Predictions of a model fitted to DFT

| crystal | symmetry | system | functional | E_surf [J/m2] |
|---|---|---|---|---|
| Cu2PdTe3 | C2/m | (100) surface | ML-r2SCAN | 0.2 |
| Cu4Ho3Ge4(130) slab | Immm | - | ML-r2SCAN | 1.4 |
| NbNaSe3(210) slab | Pmc2_1 | - | ML-r2SCAN | 0.2 |
| NbTaNa2Se4(10-10) slab | P-6m2 | - | ML-r2SCAN | 0.8 |
| MnSb2O4(111) slab | Fd-3m | - | ML-r2SCAN+U | 0.3 |
| CaSb2Te4(11-20) slab | R3m | - | ML-r2SCAN+rVV10 | 0.6 |
| La4Sb3Se | R-3m | (01-15) surface | ML-r2SCAN | 0.7 |
| CdZnSiS4(110) slab | I-4 | - | ML-r2SCAN+rVV10 | 0.7 |